# ML estimates for materials that may not exist (not first-principles results)

amorphous As27Te34Se39 by ML-r²SCAN+D3 (remark: a learned potential made the glass) → form. energy 0.0 eV atom⁻¹
amorphous Al57Sb43 oxide by ML-r²SCAN (remark: a learned potential made the glass) → form. energy -2.5 eV atom⁻¹
Al2O3-SiO2-Sc2O3 glass (molar ratio 30.1:60.1:9.8) by ML-r²SCAN (remark: a learned potential made the glass) → form. energy -3.1 eV atom⁻¹
amorphous As59Te30Ge11 by ML-r²SCAN+D3 (remark: a learned potential made the glass) → form. energy 0.1 eV atom⁻¹
Se51Te31As18 glass by ML-r²SCAN+D3 (remark: a learned potential made the glass) → form. energy 0.1 eV atom⁻¹
amorphous As50Al15Se35 by ML-r²SCAN+D3 (remark: a learned potential made the glass) → form. energy -0.3 eV atom⁻¹
amorphous Ge20Ga11Se64S5 by ML-r²SCAN+D3 (remark: a learned potential made the glass) → form. energy -0.3 eV atom⁻¹
Sr0.66Si0.22Al0.12O0.93N0.23 glass by ML-r²SCAN (remark: a learned potential made the glass) → form. energy -2.7 eV atom⁻¹
amorphous Si65Sc35 oxide by ML-r²SCAN (remark: a learned potential made the glass) → form. energy -3.1 eV atom⁻¹
S65Ga35 glass by ML-r²SCAN+D3 (remark: a learned potential made the glass) → form. energy -0.6 eV atom⁻¹
amorphous Sb13Ge9S65Te13 by ML-r²SCAN+D3 (remark: a learned potential made the glass) → form. energy -0.1 eV atom⁻¹
SiO2-SrO-Ta2O5 glass (molar ratio 87:9.3:3.6) by ML-r²SCAN (remark: a learned potential made the glass) → form. energy -3.0 eV atom⁻¹
amorphous Al43Si36Sr13Ti8 oxide by ML-r²SCAN (remark: a learned potential made the glass) → form. energy -3.1 eV atom⁻¹
La2O3-Sc2O3-SiO2 glass (molar ratio 48.3:21.2:30.5) by ML-r²SCAN (remark: a learned potential made the glass) → form. energy -3.5 eV atom⁻¹
P60Se34Sb6 glass by ML-r²SCAN+D3 (remark: a learned potential made the glass) → form. energy 0.0 eV atom⁻¹
amorphous Si50Al32Ta18 oxynitride with 35% N by ML-r²SCAN (remark: a learned potential made the glass) → form. energy -2.2 eV atom⁻¹
SrO-SiO2-Al2O3-TiO2 glass (molar ratio 45.8:35.8:11.7:6.7) by ML-r²SCAN (remark: a learned potential made the glass) → form. energy -3.2 eV atom⁻¹
S59As17Ga16Ge8 glass by ML-r²SCAN+D3 (remark: a learned potential made the glass) → form. energy -0.3 eV atom⁻¹
amorphous Ge48As5Se47 by ML-r²SCAN+D3 (remark: a learned potential made the glass) → form. energy -0.1 eV atom⁻¹
Al2O3-SiO2-Y2O3 glass (molar ratio 30.4:51.9:17.8) by ML-r²SCAN (remark: a learned potential made the glass) → form. energy -3.2 eV atom⁻¹
Si0.92La0.08O1.02N0.63 glass by ML-r²SCAN (remark: a learned potential made the glass) → form. energy -2.2 eV atom⁻¹
Te68Se18Sb9Si5 glass by ML-r²SCAN+D3 (remark: a learned potential made the glass) → form. energy 0.0 eV atom⁻¹
Te0.52Sr0.32Sc0.16O1.27N0.22 glass by ML-r²SCAN (remark: a learned potential made the glass) → form. energy -2.1 eV atom⁻¹
Si0.65Al0.35O1.05N0.52 glass by ML-r²SCAN (remark: a learned potential made the glass) → form. energy -2.3 eV atom⁻¹